Machine-learning estimates, not calculations

Formula	Method	Remark	Ideal work of separation [J m-2]
cubic YSe(100)/orthorhombic BiInO3(100) interface	ML-estimated r²SCAN+rVV10	this method failed a lab check: work of separation	1.77
I4/mmm WSi2(101) on R-3m CaCN2(01-12)	ML-estimated r²SCAN+rVV10	this method failed a lab check: work of separation	0.63
rhombohedral GaBO3(10-14)/rhombohedral RbLuSe2(10-14) interface	ML-estimated r²SCAN+rVV10	-	0.59
trigonal PtSe2(0001)/WC-type ZrTe(10-10) interface	ML-estimated r²SCAN+rVV10	-	0.32